a film of FeF2(101) on TaIrTe4(001) was studied in ML-r2SCAN+rVV10 (remark: this method failed a lab check), where its work of separation W_sep equals 0.5 J/m^2.
Within ML-r2SCAN+rVV10, a film of NiAl(110) on AgScO2(01-12) (remark: this method failed a lab check) is found to have a work of separation W_sep of 1.5 J/m^2.